Predictions of a model fitted to DFT for materials that may not exist:

When MgSc3Sn2Au6 (P1) is calculated with ML-r2SCAN meta-GGA, the volume is 20.0 Å³ per atom. When ZrRuAl3 (Pm-3m, #221) is calculated with ML-r2SCAN meta-GGA, the volume is 16.3 Å³ per atom.